# Predictions of a model fitted to DFT for known or invented materials

- cubic RhTlGeS₄ (P2₁3): ML-r2SCAN and r2SCAN+rVV10 high-frequency dielectric constant 8.7
- ZnCdSe (Zn content 18.75%)/Cd₀.₅Mg₀.₅S₀.₅Se₀.₅ heterojunction (substrate: InAs(110)): ML-HSE06+SOC (remark: this method failed a lab check) ΔEc (second layer relative to the first layer) 0.43 eV
- amorphous Hf82Sc13Zr5 oxide: ML-r2SCAN+rVV10 (remark: a learned potential made the glass) material density 8.70 g/cm³
- InGaAs (In content 56.25%)/CdS₀.₂₅Se₀.₆₈₇₅Te₀.₀₆₂₅ heterojunction (substrate: In₀.₂₅Al₀.₇₅As(001)): ML-HSE06+SOC (remark: this method failed a lab check) ΔEv (first layer relative to the second layer) 0.72 eV
- trigonal Pd₂Tc₂Zn₃ScLa₃ (P3̄m1): ML-r2SCAN shear modulus of elasticity 23.4 GPa
- OsAl₂(110)/SnSb₂Te₄(0001) stack: ML-r2SCAN+rVV10 (remark: this method failed a lab check) work of separation 1.05 J/m²
- RaB2O4 (Pbcn), neutral O vacancy, O-rich: ML-r2SCAN formation enthalpy 6.20 eV
- orthorhombic AcBS₃ (Pna2₁): ML-HSE06 predicted band gap 3.71 eV
- amorphous Ga₈Ge₅Se₈₇: ML-r2SCAN+D3 (remark: a learned potential made the glass) ΔEf -0.07 eV/atom
- SiO₂ with a Pb₃Sc overlayer: ML-r2SCAN (remark: a learned potential made the glass) unrelaxed W_sep 0.17 J/m²
- In₀.₁₈₇₅Al₀.₇₅Ga₀.₀₆₂₅P/InAsP (P content 50%) heterojunction (substrate: GaAs(001)): ML-HSE06+SOC (remark: this method failed a lab check) ΔEc (second layer relative to the first layer) -0.30 eV
- K6CdP2Te (R-3m), Pm on K's site: ML-r2SCAN with HSE06 band edges (remark: further charges may be stable; 4f levels left out) (−1/0) charge transition level above the VBM 1.91 eV